Surrogate-model predictions

surrogate r2SCAN+rVV10 predicts that Pd7Se2(10-1) (P2_1/c)/rubidium fluoride (100) (Fm-3m) (remark: this method failed a lab check: work of separation) has a work of separation (WoS) of 0.4 J/m^2. surrogate r2SCAN+rVV10 predicts that nickel antimonide (10-10) (P6_3/mmc)/vanadium phosphide (10-10) (P6_3/mmc) has a work of separation (WoS) of 1.2 J/m^2. surrogate r2SCAN+rVV10 predicts that I-42m Cu2HgSiTe4(001) on Pm-3m RbCaF3(110) has a work of separation (WoS) of 0.4 J/m^2. surrogate r2SCAN+rVV10 gives lanthanum oxyorthosilicate (100) (P2_1/c)/rubidium iodide (110) (Fm-3m) a work of separation (WoS) of 0.5 J/m^2. surrogate r2SCAN+rVV10 gives P6/mmm NbB2(0001) on R-3m KYS2(0001) (remark: this method failed a lab check: work of separation) a work of separation (WoS) of 0.5 J/m^2. surrogate r2SCAN+rVV10 predicts that nickel carbide (11-23) (R-3c)/YMg(110) (Pm-3m) has a work of separation (WoS) of 3.6 J/m^2. surrogate r2SCAN+rVV10 gives CuAl(001) (C2/m)/Ir3Ge7(100) (Im-3m) a work of separation (WoS) of 2.6 J/m^2. surrogate r2SCAN+rVV10 gives silver(111) (Fm-3m)/barium peroxide (110) (I4/mmm) (remark: this method failed a lab check: work of separation) a work of separation (WoS) of 0.6 J/m^2. surrogate r2SCAN+rVV10 gives silver tetrafluoroaurate (100) (I4/mcm)/BST50(110) (I4mm) [perovskite (100)] a work of separation (WoS) of 1.1 J/m^2. surrogate r2SCAN+rVV10 gives the copper(001)/tantalum nitride (10−10) (tungsten carbide type) interface (remark: this method has passed no lab check, and failed one on pairs that react) an interfacial cleavage energy of 2.1 J/m^2. surrogate r2SCAN+rVV10 gives the silver(111)/rock salt-structured niobium nitride (001) interface (remark: this method has passed no lab check, and failed one on pairs that react) an interfacial cleavage energy of 1.6 J/m^2. surrogate r2SCAN+rVV10 predicts that molybdenum disilicide (101) (I4/mmm)/cadmium sulfide (110) (F-43m) (remark: this method failed a lab check: work of separation) has a work of separation (WoS) of 1.4 J/m^2. surrogate r2SCAN+rVV10 predicts that dysprosium dihydride (111) (Fm-3m)/CoGa(110) (Pm-3m) has a work of separation (WoS) of 2.2 J/m^2. surrogate r2SCAN+rVV10 gives tantalum nitride (10-10) (P-62m)/Co2MnAl(110) (Fm-3m) a work of separation (WoS) of 3.8 J/m^2. surrogate r2SCAN+rVV10 predicts that CsHgF3(110) (Pm-3m)/antimony selenide (100) (Pnma) has a work of separation (WoS) of 0.4 J/m^2. surrogate r2SCAN+rVV10 gives I4/mmm TiAl3(112) on P-43m Cu3VS4(110) (remark: this method failed a lab check: work of separation) a work of separation (WoS) of 1.4 J/m^2.